According to ML-r2SCAN meta-GGA, rhenium in contact with germanium(111) has an interface energy of 1.38 J/m². According to ML-r2SCAN meta-GGA, PdCoO2 in contact with β-Ga2O3(100) has an interface energy of 0.35 J/m². At the ML-r2SCAN meta-GGA level, V3Si on ZnS(110) shows an interface energy of 0.80 J/m². At the ML-r2SCAN meta-GGA level, AgZn in contact with germanium(111) shows an interface energy of 0.65 J/m². According to ML-r2SCAN meta-GGA, ruthenium dioxide in contact with InGaP2(001) has an interface energy of -2.03 J/m². At the ML-r2SCAN meta-GGA level, Ag3Sn on Cd2SeTe(001) shows an interface energy of 0.49 J/m². According to ML-r2SCAN meta-GGA, HfAl3 on 6H-SiC(0001) has an interface energy of 1.83 J/m². At the ML-r2SCAN meta-GGA level, Ba on β-Ga2O3(-201) shows an interface energy of -4.34 J/m². According to ML-r2SCAN meta-GGA, Zr3Au in contact with β-Ga2O3(001) has an interface energy of -3.78 J/m². At the ML-r2SCAN meta-GGA level, tungsten carbide in contact with beryllium telluride (001) shows an interface energy of 2.83 J/m². At the ML-r2SCAN meta-GGA level, SrVO3 in contact with 3C-SiC(001) shows an interface energy of -1.21 J/m². According to ML-r2SCAN meta-GGA, Mo5Si3 on InGaAs2(001) has an interface energy of 1.46 J/m². According to ML-r2SCAN meta-GGA, dicalcium nitride in contact with β-Ga2O3(001) has an interface energy of -3.18 J/m². At the ML-r2SCAN meta-GGA level, Zr3Cu4Si2 in contact with SiGe(001) shows an interface energy of 0.56 J/m². At the ML-r2SCAN meta-GGA level, ErGa3 in contact with germanium(111) shows an interface energy of 0.39 J/m². According to ML-r2SCAN meta-GGA, Rh2Si on GaP(001) has an interface energy of 0.92 J/m². At the ML-r2SCAN meta-GGA level, ZrGa on ZnO(000-1) shows an interface energy of -3.46 J/m². At the ML-r2SCAN meta-GGA level, ZrNi2Si2 in contact with cadmium sulfide (000-1) shows an interface energy of 0.25 J/m². At the ML-r2SCAN meta-GGA level, bismuth in contact with aluminum nitride (000-1) shows an interface energy of 2.04 J/m². At the ML-r2SCAN meta-GGA level, ditantalum silicide in contact with SiGe(001) shows an interface energy of 1.46 J/m². At the ML-r2SCAN meta-GGA level, V2H on AlGaSb2(001) shows an interface energy of 0.97 J/m². According to ML-r2SCAN meta-GGA, Er5Si3 on Si(111), with segregated Mg has an interface energy of 0.48 J/m². According to ML-r2SCAN meta-GGA, ScGa on 3C-SiC(001) has an interface energy of 1.55 J/m². At the ML-r2SCAN meta-GGA level, YSn3 on CdS(000-1) shows an interface energy of -0.84 J/m². According to ML-r2SCAN meta-GGA, Y2Au in contact with zinc oxide (10-10) has an interface energy of -5.34 J/m². At the ML-r2SCAN meta-GGA level, palladium silicide in contact with InGaP2(001) shows an interface energy of 0.91 J/m². According to ML-r2SCAN meta-GGA, Fe3Si on Si(001), with segregated Bi has an interface energy of 2.20 J/m². At the ML-r2SCAN meta-GGA level, Y3Ge5 in contact with diamond(001) shows an interface energy of 3.78 J/m². According to ML-r2SCAN meta-GGA, osmium diboride in contact with silicon(001), with segregated Ir has an interface energy of 0.97 J/m². According to ML-r2SCAN meta-GGA, triiron silicide in contact with silicon(111), with segregated Zr has an interface energy of 1.09 J/m². According to ML-r2SCAN meta-GGA, Ti3Pd5 in contact with c-BN(110) has an interface energy of 2.98 J/m². At the ML-r2SCAN meta-GGA level, Zr2Pd on Cd2SeTe(001) shows an interface energy of -0.28 J/m².